FH2LuO6P2Rb2 (P-3m1) / ML-r²SCAN / high-frequency dielectric constant ε∞ 2.46
CsRbSc2O4 (Pc) / ML-HSE06, on the structure from r²SCAN / ε∞ (HSE06) 2.95
Cu2CoO3 (Pmmn) / ML-HSE / high-frequency dielectric constant ε∞ 5.39
FNa2O2V (C2/m) / ML-HSE / high-frequency dielectric constant ε∞ 3.21